Machine-learning estimates, not calculations

At the ML-predicted r2SCAN+rVV10 level, the Fd-3m ZrMo2(111)/Fd-3m SrPd2(111) interface shows an interface separation energy of 3.79 J m⁻².

At the ML-predicted r2SCAN+rVV10 level, the Fm-3m Ac(100)/P63/mmc AuSn(10-10) interface shows an interface separation energy of 2.19 J m⁻².

According to ML-predicted r2SCAN+rVV10, the P-62m Pt2Ge(10-11)/P-6m2 TaN(10-10) interface has an interface separation energy of 1.63 J m⁻².

According to ML-predicted r2SCAN+rVV10, Fm-3m ZrC(100) on Pm-3m ScPt(110) has an interface separation energy of 2.18 J m⁻².

At the ML-predicted r2SCAN+rVV10 level, the Fm-3m Cu(111)/Cmcm ScGe(111) interface shows an interface separation energy of 2.42 J m⁻².

According to ML-predicted r2SCAN+rVV10, the Pnma Ni3B(011)/R-3 TiNb3O6(10-11) interface (remark: this method failed a lab check: work of separation) has an interface separation energy of 1.75 J m⁻².

At the ML-predicted r2SCAN+rVV10 level, the I4/mmm NbGa3(101)/P63/mmc Tm(10-10) interface shows an interface separation energy of 3.13 J m⁻².

According to ML-predicted r2SCAN+rVV10, P63/m Si3N4(10-10) on Cmc21 HfGeTe4(010) has an interface separation energy of 0.45 J m⁻².

At the ML-predicted r2SCAN+rVV10 level, P6/mmm YB2(11-20) on Fm-3m CaS(100) (remark: this method failed a lab check: work of separation) shows an interface separation energy of 0.8 J m⁻².

According to ML-predicted r2SCAN+rVV10, the R32 Ni3Se2(01-12)/P63/m Ti3Se4(11-20) interface has an interface separation energy of 0.87 J m⁻².

At the ML-predicted r2SCAN+rVV10 level, the Pmmn Cu3Sn(001)/P21/c Pd7Se2(001) interface shows an interface separation energy of 2.48 J m⁻².

According to ML-predicted r2SCAN+rVV10, the R-3m GeSb2Te4(0001)/P-3m1 MgI2(0001) interface has an interface separation energy of 0.23 J m⁻².